Surrogate-model predictions for possibly hypothetical materials (not first-principles results)

According to ML-r²SCAN+rVV10, amorphous boron-carbon-nitrogen (17 at.% B, 71 at.% C and 12 at.% N, 2.652 g/cc) (remark: a learned potential made the glass) has a formation energy of 0.29 eV/atom.
At the ML-r²SCAN+rVV10 level, a-In19.4Si10.2Sn6.9O63.4 (remark: a learned potential made the glass) shows a density of 5.57 g/cm³.
According to ML-r2SCAN meta-GGA, the pentatantalum trisilicide/gallium nitride (0001) interface has an interface energy of 2.12 J/m².
According to ML-r2SCAN meta-GGA, BeGa2S4 (P-62m) has a bulk modulus of 50.4 GPa.
According to ML-r²SCAN+rVV10 with HSE06 band edges, 1L tungsten disulfide on a Cu3Au (111) electrode (remark: this method failed a lab check) has an electron barrier of 0.60 eV.
According to ML-r2SCAN meta-GGA, BaCa(HVO4)2 (P2_1/c) has a shear modulus of 27.7 GPa.
According to ML-r²SCAN+U, GeCuF4 (C2/c) has a mean electron effective mass of 10.0 m_e.
According to ML-r2SCAN meta-GGA, the (01-12) surface of TlCoS2 (P-3m1) has a surface energy of 0.37 J/m2.
At the ML-DD-RSH-CAM level, a substitutional S impurity at the P site (S_P) in Ca2CuZn2P3 (P6_3/mmc) (remark: further charges may be stable) shows a transition level above valence band (0/-1) of 0.84 eV.
According to ML-HSEsol, Sr2Sb2O7 (strontium pyroantimonate) (Fd-3m) has a formation energy of -2.11 eV/atom.
At the ML-r²SCAN+rVV10 level, bilayer ScPS4 (remark: this method failed a lab check) shows a work of separation of 0.229 J/m².
According to ML-r2SCAN meta-GGA, K5La4Si4S16F (I-4) (at 300 K) has an isotopically pure lattice thermal conductivity of 0.77 W/(m K).